Estimates, from a fitted model

# ML-estimated hardness [GPa]; ML-estimated bulk modulus [GPa]
Cs6K3Ti2As3O16 = 3.20 40.6
Ta0.91V0.09C = 33.5 344
Nb4CoN3 = 12.3 282
Ni0.4Fe0.388Ir0.012Cr0.2 = 1.98 165
ScBr3 = 0.93 15.5
RuAsO4 = 10.9 105
YMoC2 = 15.4 192
NiPRh = 3.54 203
KBSb2O7 = 6.7 93
Tl9TbSe6 = 0.83 27.6
HfRhP = 8.2 210
Zr0.76Hf0.24C = 24.8 224
Hf0.85Zr0.15O2 = 10.8 191
Ni0.97Zn0.03 = 1.31 184
HoGePd = 4.95 116
Zr0.85Ti0.15Br3.23 = 1.43 13.2
Ca3MnSi6Pd7 = 6.4 121
orthorhombic Zr2Se3 (Fdd2) = 3.79 72
MgMn2 = 5.1 84
Mg2Ir5AlB2 = 12.4 240
MgGa12 = 3.29 58
RuNbVPdW (Im-3m) = 5.9 248
cubic YbNdCu4 (F-43m) = 3.04 71
Hf0.9V0.1C = 30.2 243